- a-Ge–W–Zn–In–O (13.7 at.% Ge, 8.7 at.% W, 6.7 at.% Zn, 4.3 at.% In and 66.6 at.% O): ML-r2SCAN (remark: a learned potential made the glass) static dielectric constant 10
- a-Zn–Y–W–O (25.7 at.% Zn, 9.5 at.% Y, 6.2 at.% W and 58.6 at.% O): ML-r2SCAN (remark: a learned potential made the glass) static dielectric constant 16
- a-AgGeSbTe (atomic ratio Ag:Ge:Sb:Te = 27:25:23:25): ML-r2SCAN (remark: a learned potential made the glass) static dielectric constant 33
- a-Si–Ta–Al–O (24.5 at.% Si, 5 at.% Ta, 3.6 at.% Al and 66.9 at.% O): ML-r2SCAN (remark: a learned potential made the glass) static dielectric constant 5.1
- a-Si–Al–Ca–O–N (28.5 at.% Si, 11.6 at.% Al, 1.2 at.% Ca, 24.6 at.% O and 34 at.% N): ML-r2SCAN (remark: a learned potential made the glass) static dielectric constant 8
- a-Ti–Hf–Ta–Si–O (11.6 at.% Ti, 10.6 at.% Hf, 6.5 at.% Ta, 3.5 at.% Si and 67.7 at.% O): ML-r2SCAN (remark: a learned potential made the glass) static dielectric constant 19
- a-Hf–Te–O (19.3 at.% Hf, 14 at.% Te and 66.7 at.% O): ML-r2SCAN (remark: a learned potential made the glass) static dielectric constant 17
- amorphous Si77Ta23 at 2.199 g/cm³: ML-r2SCAN (remark: a learned potential made the glass) static dielectric constant 18
- a-In–Sn–Ga–Zn–O (25 at.% In, 9.2 at.% Sn, 2.3 at.% Ga, 1.9 at.% Zn and 61.5 at.% O): ML-r2SCAN (remark: a learned potential made the glass) static dielectric constant 16
- amorphous Co74Bi16Ta10 oxide: ML-r2SCAN (remark: a learned potential made the glass) static dielectric constant 17
- a-BiAs (atomic ratio Bi:As = 53:47): ML-r2SCAN (remark: a learned potential made the glass) static dielectric constant 32
- a-Y–Ta–O (36.7 at.% Y, 2.3 at.% Ta and 60.9 at.% O): ML-r2SCAN (remark: a learned potential made the glass) static dielectric constant 19
- amorphous Ta56Mo33Y11 oxide: ML-r2SCAN (remark: a learned potential made the glass) static dielectric constant 17
- a-Ta–Ti–Zr–O (19.8 at.% Ta, 7.5 at.% Ti, 2.7 at.% Zr and 70 at.% O): ML-r2SCAN (remark: a learned potential made the glass) static dielectric constant 21
- a-AlOH (atomic ratio Al:O:H = 59:9:32, ρ = 1.844 g/cm³): ML-r2SCAN (remark: a learned potential made the glass) static dielectric constant 10
- a-Hf–Si–B–O (20.9 at.% Hf, 7.9 at.% Si, 5.5 at.% B and 65.8 at.% O): ML-r2SCAN (remark: a learned potential made the glass) static dielectric constant 12